{"compound": "BaAg16Cs16Se16S15", "space_group": "P2", "method": "ML-HSEsol", "predicted bandgap energy [eV]": 1.3}